Estimated by a model fitted to DFT

## cubic yttria, C_{i}-Co_{i} complex
ML-hybrid DFT (HSE06) results
binding energy (positive if they attract) (between neutral defects): 1.61 eV

## anatase titania, Ni hopping between interstitial positions, q=0
ML-DFT (r2SCAN) results
migration barrier: 0.6 eV

## m-hafnia, P_{Hf}-O_{i} complex
ML-hybrid DFT (HSE06) results
binding energy (positive if they attract) (Fermi level at the host's own trapped hole's level): 0.31 eV

## 4H-silicon carbide, substitutional Ge impurity at the Si site complexed with a substitutional vanadium impurity at the C site
ML-estimated hybrid DFT (HSE06) results
binding energy (positive if they attract) (Ge_Si(0) + vanadium_C(0) → Ge_Si–vanadium_C(0)): 0.2 eV

## diamond cubic Si (space group Fd-3m), Ag on Si's site next to interstitial Si
surrogate hybrid DFT (HSE06) results
binding energy (positive if they attract) (Fermi level at the valence band's top): 2.28 eV

## rutile germania, N_{O}-Cr_{i} complex
surrogate hybrid DFT (HSE06) results
remark: shallow levels aren't counted
transition level below conduction band (+1/0): 0.42 eV

## Si2N2O (space group Cmc21), Cl on N's site next to O on N's site
estimated hybrid DFT (HSE06) results
remark: shallow levels aren't counted
transition level above valence band (+3/+1): 2.62 eV

## β-silicon nitride, Zr_{Si}-O_{i} complex
estimated hybrid DFT (HSE06) results
binding energy (positive if they attract) (Zr_Si(0) + O_i(-2) → Zr_Si–O_i(-2)): 1.25 eV

## alpha-quartz SiO2 (space group P3221), S on O's site next to interstitial F
ML-predicted hybrid DFT (HSE06) results
binding energy (positive if they attract) (S_O(+1) + F_i(0) → S_O–F_i(+1)): 3.21 eV

## cubic Sc2O3 (space group Ia-3), interstitial Fe next to interstitial H
ML-estimated hybrid DFT (HSE06) results
remark: shallow levels aren't counted
transition level above valence band (0/-1): 4.61 eV

## rock-salt tantalum monocarbide, vacancy-assisted diffusion of substitutional Ba on C sites
ML-estimated DFT (r2SCAN) results
migration barrier: 4.09 eV

## theta-aluminum oxide (space group C2/m, no. 12), Mn_{Al}-Ti_{Al} complex
ML-predicted hybrid DFT (HSE06) results
binding energy (positive if they attract) (Fermi level at the valence band's top): -1.02 eV